Estimates, from a fitted model

# ML-estimated temperature of fusion [kelvin]
Pb₃O₂F₂ (No. 62) is 940
HBrO₃ is 370
CuI₂ is 650
GeCl2 is 420
MnCo₂ is 1700
GdI5Pb is 850
AgAl₃P₂Se₂ is 1500
EuZnAg₄GeSe₆ is 1100
Ta₂P (No. 44) is 2700
Cs₂NaH₆N₃ is 520
CrIr₂ is 2300
NdGdO₃ is 2400
MgPd₂Zn₃ is 1200
AgP is 980
Tb₂Pr₂S₃O₃ is 2000
Na₃MnGa₃Te₇ is 860